compound & symmetry & theory & predicted bandgap energy [eV] \\
\hline
Cr$_5$Ga$_5$N$_8$O$_4$ & P-3m1 & ML-r2SCAN & 0.00 \\
PtInGe & Cmce & ML-r2SCAN & 0.00 \\
Al$_5$Pd$_4$Rh$_6$ & P6/mmm & ML-r2SCAN & 0.00 \\
Na$_3$Al$_2$V$_3$O$_{12}$ & Ia-3d & ML-r2SCAN & 3.68 \\
C$_{10}$H$_{12}$Cl$_2$N$_4$O$_2$Zn & P-1 & ML-r²SCAN+rVV10 & 3.21 \\
Ag$_5$Pb$_4$ & Pnma & ML-r2SCAN & 0.00 \\
La4Y2ThTe11Pd3 & Pbcn & ML-r²SCAN+rVV10 & 0.70 \\
TaMo$_2$Rh$_3$ & P4/mmm & ML-r2SCAN & 0.00 \\
C$_8$H$_{12}$N$_2$O$_6$ & P2$_1$/c & ML-r²SCAN+rVV10 & 3.53 \\
NaCa2Cl5 & Cmcm & ML-r2SCAN & 5.88 \\
Ca$_2$Ga$_2$Mg & C2/m & ML-r2SCAN & 0.00 \\
ordered KLi$_2$Sb$_{0.5}$As$_{0.5}$ & Pmm2 & ML-r2SCAN & 1.15 \\
AuRuO$_5$ & P2$_1$/c & ML-r²SCAN+rVV10 & 0.00 \\
FeSc$_2$TiO$_5$N & P-6m2 & ML-r²SCAN+U & 1.51 \\
Zn$_2$HgIrO$_5$ & I4$_1$/acd & ML-r2SCAN & 0.00 \\
FeIr$_2$Pd & Ama2 & ML-r2SCAN & 0.00 \\
Sr$_6$Zn$_3$CrMo$_2$O$_{18}$ & P2/c & ML-r2SCAN & 1.03 \\
ordered Hf$_{0.5}$Zr$_{0.5}$Ag$_3$ & Pmm2 & ML-PBEsol & 0.00 \\
Mg$_2$Pt$_2$Ge & C2/c & ML-r2SCAN & 0.00 \\
Ti$_3$Si$_3$Se$_2$ & P4/m & ML-r2SCAN & 0.00 \\
Hf$_2$Al$_2$Fe$_{18}$Ag & C2/m & ML-r²SCAN+rVV10 & 0.00 \\
ordered VI$_{1.5}$Br$_{1.5}$ & Cmc2$_1$ & ML-r²SCAN+U+rVV10 & 0.76 \\
SrAl2Cu2O6 & I-4m2 & ML-r2SCAN & 1.33 \\
LaTi3O6 & C2/m & ML-r²SCAN+U & 1.11 \\
Mn$_2$AlIn$_{10}$Ga$_5$Sn & P1 & ML-rev-vdW-DF2 & 0.00 \\
InGeTe & Imm2 & ML-r2SCAN & 0.43 \\
Mg$_2$Pb$_3$Se$_8$ & P-3m1 & ML-r²SCAN+rVV10 & 0.00 \\
Sc6Ni15Ag5Sn3Bi4 & Cmcm & ML-r2SCAN & 0.00 \\
Pt3Zn2Pd3 & Pmmm & ML-r2SCAN & 0.00 \\
Li$_2$Se$_3$ & Cc & ML-r²SCAN+U & 1.04 \\
H$_2$BPO$_5$ & P1 & ML-r²SCAN+U & 7.07 \\
Sr(BF$_4$)F & C2/c & ML-r2SCAN & 7.56 \\